According to ML-r²SCAN, Cu$_{3}$Ge$_{2}$ (P4/mbm) has a V/N of 14.1 Å3/atom. At the ML-r²SCAN level, Ce3InCo3Si4Rh (Pmn21) shows a V/N of 17.6 Å3/atom.